## Al$_3$Zn$_2$Mn (space group P4/mmm, No. 123), (112)-oriented surface
ML-RPBE results
adsorption energy of atomic nitrogen at the GGA-RPBE level: -0.24 eV

## amorphous Sb41Se46S13
ML-HSE06 hybrid DFT results
remark: a learned potential made the glass
estimated electronic gap not counting tail states: 1.87 eV

## P63/mmc Mg(0001) on Fm-3m Mg2Sn(110), fit 2
ML-r²SCAN+rVV10 results
remark: this method failed a lab check
work of interfacial separation: 1.00 J/m^2

## Ti$_5$Te$_4$ (100)/orthorhombic perovskite BaTiO$_3$ (010) stack
ML-r²SCAN+rVV10 with HSE06 band edges results
remark: this method failed a lab check
Schottky barrier Φ$_n$: 0.13 eV

## Y$_2$VAsW$_4$O$_{16}$ (space group F222, No. 22)
ML-r²SCANh results
formation enthalpy: -2.62 eV atom⁻¹

## Ba4LaZn10SbO18 (space group Pc)
ML-r2SCAN meta-GGA results
bulk modulus: 106 GPa

## MoTi$_3$C$_3$ (space group Cmcm, No. 63)
ML-r2SCAN meta-GGA results
ρ(300 K): 42.2 micro-ohm cm

## two-layer BiCl$_3$
ML-r²SCAN+rVV10 results
remark: this method failed a lab check
interlayer separation energy: 0.192 J/m^2

## amorphous As26Ge15Te59
ML-r²SCAN+rVV10 results
remark: a learned potential made the glass
formation energy E$_f$: 0.09 eV atom⁻¹

## Tm2ScFe3 (space group I4/mmm)
ML-DFT (PBEsol) results
ρ(300 K): 50 micro-ohm cm

## BaSe (space group Fm-3m, No. 225)
ML-r²SCAN+rVV10 results
hole eff. mass: 0.82 mₑ

## In$_{0.6875}$Al$_{0.3125}$As$_{0.75}$P$_{0.25}$/In$_{0.6875}$Ga$_{0.3125}$As$_{0.3125}$P$_{0.6875}$ heterojunction, coherently strained to (001)-oriented Al$_{0.9375}$Ga$_{0.0625}$As
ML-HSE06 + SOC results
remark: this method failed a lab check
valence-band offset (In$_{0.6875}$Al$_{0.3125}$As$_{0.75}$P$_{0.25}$ minus In$_{0.6875}$Ga$_{0.3125}$As$_{0.3125}$P$_{0.6875}$): 0.11 eV

## ZrV2As2 (space group P63/mmc)
ML-DFT (PBEsol) results
bulk modulus: 165 GPa

## In$_3$Hf$_6$C$_2$N$_3$ (space group P-1, No. 2)
ML-PBEsol + SOC results
ρ(300 K): 31.2 micro-ohm cm

## CaMg5ZnPt2Au (space group F-43m)
ML-r²SCAN, quasi-harmonic to first order results
r2SCAN-calculated average linear thermal expansivity at T = 300 K: 17.4 ×10⁻⁶ K⁻¹

## amorphous Si$_{0.4}$Zr$_{0.32}$Al$_{0.28}$O$_{1.59}$N$_{0.18}$
ML-r²SCAN+rVV10 results
remark: a learned potential made the glass
density: 3.62 g/cc

## LiScP2S6 (space group P-31c)
ML-HSE06 hybrid DFT results
ion-clamped dielectric constant: 5.06

## TiCu$_2$O$_4$ (space group Fddd, No. 70), interstitial O (O$_\text{i}$), at the defect's most favorable μ limit
ML-r²SCAN with HSE06 band edges results
remark: further charges may be stable
E$_{form}$ (E$_F$ at midgap): 1.64 eV

## amorphous Ge$_{24}$As$_{25}$Te$_{24}$S$_{27}$ (at.%)
ML-r2SCAN meta-GGA results
remark: a learned potential made the glass
static dielectric constant ε$_0$: 14.0

## Bi$_2$Ga$_6$Ba$_3$O$_{15}$ (space group P2$_1$/c, No. 14)
ML-r²SCANh results
static dielectric constant κ: 12.7

## Y$_2$O$_3$ (110)/BaSnO$_3$ (110) interface, lattice match 3
ML-r²SCAN+rVV10 results
remark: this method failed a lab check
work of interfacial separation: 1.54 J/m^2

## Al$_{0.75}$Ga$_{0.25}$As$_{0.25}$Sb$_{0.75}$/InAsP (P content 87.5%) heterojunction, coherently strained to (001)-oriented In$_{0.125}$Al$_{0.875}$Sb
ML-HSE06 + SOC results
remark: this method failed a lab check
valence-band offset (Al$_{0.75}$Ga$_{0.25}$As$_{0.25}$Sb$_{0.75}$ minus InAs$_{0.125}$P$_{0.875}$): 0.34 eV

## RuMg$_3$O$_6$ (space group R-3, No. 148), (3-1-24)-oriented surface
ML-RPBE results
adsorption energy of atomic hydrogen at the GGA-RPBE level: -1.74 eV

## Rb$_3$YV$_2$O$_8$ (space group P2$_1$, No. 4), Rb monovacancy (v$_\text{Rb}$)
ML-r²SCAN with HSE06 band edges results
remark: further charges may be stable
acceptor level (0/−) above E$_v$: 1.24 eV

## amorphous HfO$_2$–TiO$_2$–Sc$_2$O$_3$ (84.1 mol% HfO$_2$, 13.3 mol% TiO$_2$, 2.6 mol% Sc$_2$O$_3$)
ML-r²SCAN+rVV10 results
remark: a learned potential made the glass
formation energy E$_f$: -3.69 eV atom⁻¹

## FeSi (110) with an InP (100) overlayer
ML-r²SCAN+rVV10 with HSE06 band edges results
valence-band offset (InP minus FeSi): -0.23 eV

## LaIn$_3$Sb$_6$Ir$_6$Rh$_2$ (space group Pm, No. 6)
ML-r2SCAN meta-GGA results
bare plasma frequency ω$_{pl}$: 2.98 eV

## SrSc$_2$Se$_4$O$_{12}$ (space group P-1, No. 2), O monovacancy (V$_\text{O}$), at the defect's most favorable μ limit
ML-r²SCAN with HSE06 band edges results
remark: further charges may be stable
E$_{form}$ (E$_F$ at midgap): 1.83 eV

## Y3NbFe8 (space group R3m), (11-20) surface
ML-r2SCAN meta-GGA results
E$_{vac}$ − E$_F$: 3.54 eV

## amorphous B$_{0.8}$Hf$_{0.2}$O$_{1.6}$ on top of GaN
ML-r²SCAN with hybrid band edges results
remark: a learned potential made the glass; this method failed a lab check
conduction band offset (barrier for electrons): 3.85 eV

## GaFeAs2 (space group I-42d), Fe and Ga on each other's sites, charge: 0
ML-r²SCAN+rVV10 results
antisite pair formation energy (nearby sites): 0.97 eV

## amorphous Sn58Zn19Hf15In8 oxide
ML-r²SCAN+rVV10 results
remark: a learned potential made the glass
density: 6.96 g/cc